Output of a DFT surrogate for materials that may not exist

titanium hafnium tantalum tellurium oxide glass (Ti0.3Hf0.28Ta0.22Te0.2O2.11); ML-r2SCAN+rVV10 (remark: a learned potential made the glass); Young modulus 96 GPa
bismuth zirconium niobium oxide glass (Bi0.46Zr0.43Nb0.11O1.825); ML-r2SCAN+rVV10 (remark: a learned potential made the glass); Young modulus 78 GPa